Approximate values: calculated results with some random noise added.

Applied to S at the O position adjacent to Ti at the Hf position in monoclinic HfO₂ (No. 14), approximate r2SCAN gives the binding energy of the complex for (S_O–Ti_Hf)⁺⁴ from S_O⁺⁴ + Ti_Hf⁰ (energy released on pairing) as about 1.3 eV.
Approximate HSE06 | a Ga antisite on the Sb site adjacent to Si at the Sb position in cubic GaSb (remark: Ga_Sb(0) may not be converged) | binding energy of the complex for EF at the VBM (energy released on pairing) | about -0.23 eV
The approximate HSE06 data give the binding energy of the complex for EF at midgap (energy released on pairing) for F at the O position adjacent to Sc at the Hf position in monoclinic HfO₂ as about 1.0 eV.
The table lists the approximate PBE0 binding energy of the complex for (Hf_Al–Si_Al)⁺² from Hf_Al⁺¹ + Si_Al⁺¹ (energy released on pairing) for Hf at the Al position adjacent to Si at the Al position in α-Al₂O₃ as about -0.2 eV.
The approximate HSE06 result for the binding energy of the complex for (La_Hf–W_Hf)⁻¹ from La_Hf⁻¹ + W_Hf⁰ (energy released on pairing) of La at the Hf position adjacent to W at the Hf position in m-HfO₂ is about 0.22 eV.
For reference, the approximate HSE06 binding energy of the complex for (Cl_S–Re_Mo)⁺¹ from Cl_S⁰ + Re_Mo⁺¹ (energy released on pairing) for Cl on S's site next to Re on Mo's site in 2H-MoS2 (P63/mmc) (remark: the donor level of Re_Mo is probably too deep) is -0.1 eV.
In this work, the binding energy of the complex for (O_N–O_N)⁺² from O_N⁺¹ + O_N⁺¹ (energy released on pairing) for O at the N position adjacent to O at the N position in zinc-blende BN at the approximate r2SCAN level is about -0.4 eV.
Based on approximate r2SCAN, the binding energy of the complex for (Ge_Si–O_C)⁺² from Ge_Si⁰ + O_C⁺² (energy released on pairing) for Ge at the Si position adjacent to O at the C position in 4H-CSi is estimated at about 0.08 eV.
With exchange and correlation described by approximate HSE06, the binding energy of the complex for (Ca_La–N_O)⁺⁴ from Ca_La⁰ + N_O⁺⁴ (energy released on pairing) for Ca on La's site next to N on O's site in rhombohedral LaAlO3 (R-3c) is about 2.1 eV.
For Ba at the Hf position adjacent to an O-site vacancy in m-HfO₂, the approximate PBE0 binding energy of the complex for (Ba_Hf–V_O)⁻² from Ba_Hf⁻² + V_O⁰ (energy released on pairing) is 0.9 eV.
When La on Al's site next to Mg on Al's site in α-Al2O3 (R-3c) is treated with approximate HSE06, the binding energy of the complex for (La_Al–Mg_Al)⁻¹ from La_Al⁰ + Mg_Al⁻¹ (energy released on pairing) is 0.0 eV.
If you need the binding energy of the complex for (Al_Hf–W_Hf)⁻² from Al_Hf⁻¹ + W_Hf⁻¹ (energy released on pairing) for Al at the Hf position adjacent to W at the Hf position in HfO₄Zr (No. 7, chemically ordered alloy), approximate HSE06 gives about 0.0 eV.
Approximate HSE06 binding energy of the complex for EF at the CBM (energy released on pairing) for Sc at the Ga position adjacent to a Ga interstitial in wurtzite GaN (No. 186) (remark: the host may rearrange around Sc_Ga–Ga_i(-1)): 0.85 eV.
For reference, the approximate PBE0 binding energy of the complex for (Oᵢ–Oᵢ)⁻⁴ from Oᵢ⁻² + Oᵢ⁻² (energy released on pairing) for interstitial O next to interstitial O in β-Si3N4 (P63/m) (remark: O_i–O_i(-4) may not be converged; O_i–O_i can rearrange into a lower defect; the host may rearrange around O_i(-2)) is about -1.0 eV.
